* orthorhombic SnTiO4 (Pbca, orthorhombic), (100) surface: ML-r2SCAN E_vac − E_VBM 7.89 eV
* Fd-3m Bi2Ir2O7(110) deposited on P-3m1 MgO2H2(0001): ML-r²SCAN+rVV10 with HSE06 band edges (remark: this method failed a lab check) electron barrier height 3.33 eV